Neural-network predictions for possibly hypothetical materials.

Q: What does ML-r2SCAN+rVV10 give for P-3m1 SiTe2(0001) on Pmc21 ScAlN2(110) [wurtzite (10-10)] (remark: this method failed a lab check)?
A: The work of separation (WoS) is 0.6 J/m2.